Task: estimate the ML-r²SCAN result for orthorhombic ZrRu2O6 in #31.
Answer: formation energy -1.97 eV/atom

Q: What does ML-r²SCAN give for Zr2FeBRu5N in P2/m?
A: The bulk modulus is 255 GPa.

Task: estimate the ML-r²SCAN result for Ti7Zn3 in C2/m.
Answer: plasma frequency 1.84 eV

Task: estimate the ML-HSE06 + spin-orbit coupling result for the interface of GaP with GaP0.5As0.5 grown on GaAs(001) (remark: this method failed a lab check).
Answer: hole barrier from the first layer into the second -0.13 eV

Q: What does ML-r2SCAN+rVV10 give for Ta2O5-SiO2-Ga2O3 glass (33.3 mol% SiO2 and 10 mol% Ga2O3, balance Ta2O5) (remark: a learned potential made the glass)?
A: The density is 6.17 g/cm³.

Task: estimate the ML-r²SCAN result for YRu2Ga2 in I4/mmm.
Answer: plasma frequency 4.06 eV

Q: What does ML-r²SCAN give for IOB in P21/c (temperature: 300)?
A: The mean lattice thermal conductivity with one isotope of each element at 300 K by the Boltzmann equation in r2SCAN is 2.06 W/(m K).

Q: What does ML-r²SCAN give for the (110) surface of Ag2MnGeS4 in Pc?
A: The surface energy is 0.34 J/m2.